Output of a DFT surrogate for known or invented materials

1. IrCo6Ga2O8 in Pmc2_1, no. 26: ML-r²SCAN Fröhlich polaron constant α of conduction electrons 0.92
2. TeS2O8 in C2, no. 5: ML-r²SCAN Fröhlich polaron constant α of conduction electrons 5.7
3. ordered BaSrSn0.5Ge0.5O4 in P1, no. 1: ML-r²SCAN Fröhlich polaron constant α of conduction electrons 2.43
4. CdSiAg6Hg2Ge2S12 in Cc, no. 9: ML-r²SCAN Fröhlich polaron constant α of conduction electrons 0.71
5. Ce3ZrO8 in I-42m, no. 121: ML-r²SCAN Fröhlich polaron constant α of conduction electrons 7.4
6. Rb2LiAl3F12 in P2_13, no. 198: ML-r²SCAN Fröhlich polaron constant α of conduction electrons 5.5
7. RaC2O2N2 in R-3c, no. 167: ML-r²SCAN Fröhlich polaron constant α of conduction electrons 5.9
8. ScFeY2O6 in C2/c: ML-r²SCAN Fröhlich polaron constant α of conduction electrons 7.0
9. KLaSiO4 in Pnma, no. 62: ML-r²SCAN Fröhlich polaron constant α of conduction electrons 5.5
10. BaZn3O4 in Pmc21: ML-r²SCAN Fröhlich polaron constant α of conduction electrons 1.45
11. CuZn3O4 in Cm, no. 8: ML-r²SCAN Fröhlich polaron constant α of conduction electrons 1.67
12. KPb2P5O15 in C2/m, no. 12: ML-r²SCAN Fröhlich polaron constant α of conduction electrons 6.5